Machine-learning estimates, not calculations

[ML-predicted r2SCAN+rVV10] BaSnO3 (110) (Pm-3m)/MgO (100) (Fm-3m) stack: ideal work of separation = 0.9 J m⁻²
[ML-predicted r2SCAN+rVV10] Pm-3m TbMg(100) on C2/c Bi2Ti4O11(100) (remark: this method failed a lab check: work of separation): ideal work of separation = 3 J m⁻²
[ML-predicted r2SCAN+rVV10] Pnma Ca2Si(100) on P42/mnm TiO2(100): ideal work of separation = 1.2 J m⁻²
[ML-predicted r2SCAN+rVV10] VP (10-10) (P6_3/mmc)/LaCu2 (10-10) (P6/mmm) stack: ideal work of separation = 2.7 J m⁻²